Surrogate-model predictions

A single Co interstitial with the Ti-on-Hf substitution as its nearest neighbour in HfO2 (Pca21) was studied in surrogate HSE06 (remark: shallow levels aren't counted), where its ε(+4/+3) above the valence band maximum equals 0.25 eV.
Within estimated HSE06, a nearest-neighbor pair of a Si interstitial and P on the Si site in diamond cubic Si (Fd-3m) (remark: shallow levels aren't counted) is found to have an energy of the 0/-1 transition above the valence band top of 0.83 eV.
Within ML-HSE06, the H interstitial immediately neighbouring Cu occupying one Ti site in anatase TiO2 (remark: shallow levels aren't counted) is found to have a ε(-1/-2) referenced to the valence band edge of 1.8 eV.
Within ML-predicted HSE06, one C atom in an interstitial position and the Co_i defect side by side in C (Fd-3m) (remark: shallow levels aren't counted) is found to have a position of the 0/-1 level above the VBM of 3.57 eV.